Sr2MnCr7Cu3O18 in Pbca by ML-r2SCAN+U → mean electron mass 12.7 electron masses
C8H9LaO3 in P21 by ML-r2SCAN+rVV10 → mean electron mass 6.5 electron masses
AgZn2InSe4 in P-1 by ML-r2SCAN+rVV10, without spin-orbit coupling, over all directions → mean electron mass 0.119 electron masses
SbTeCl2 in Fmm2 by ML-r2SCAN+rVV10 → mean electron mass 0.46 electron masses
InCrF6 in Fm-3m by ML-r2SCAN+U → mean electron mass 1.19 electron masses
La2Sb2S7 in P1 by ML-DFT-r2SCAN → mean electron mass 0.92 electron masses
ordered Na0.5Li0.5MgP in F-43m by ML-r2SCAN, without spin-orbit coupling, over all directions → mean electron mass 0.37 electron masses
Ba2BiSbO6 in C2/m by ML-DFT-r2SCAN → mean electron mass 0.40 electron masses